Machine-learning estimates, not calculations

P4/nmm TaMoN(001) on Pnnm Pd2B(110) by ML-predicted r²SCAN+rVV10 -> work of interfacial separation 1.9 J/m2
MgSiN₂(010)/Bi₂Te₂Se(0001) by ML-predicted r²SCAN+rVV10 -> work of interfacial separation 0.4 J/m2
AuSn₄(110)/MgO(100) by ML-predicted r²SCAN+rVV10 (remark: this method failed a lab check: work of separation) -> work of interfacial separation 0.4 J/m2
Cr₂AlC(0001)/MgO(100) by ML-predicted r²SCAN+rVV10 (remark: this method failed a lab check: work of separation) -> work of interfacial separation 1 J/m2
NiSb(101̄0)/CdP₂(110) by ML-predicted r²SCAN+rVV10 (remark: this method failed a lab check: work of separation) -> work of interfacial separation 1.1 J/m2
Ca₃WO₆(101̄)/Pb₂ZrTiO₆(100) [perovskite (110)] by ML-predicted r²SCAN+rVV10 -> work of interfacial separation 2.5 J/m2
Al₄CO₄(010)/LaGaO₃(110) by ML-predicted r²SCAN+rVV10 -> work of interfacial separation 2.6 J/m2
Rh(110)/HoHg(111) by ML-predicted r²SCAN+rVV10 -> work of interfacial separation 4.3 J/m2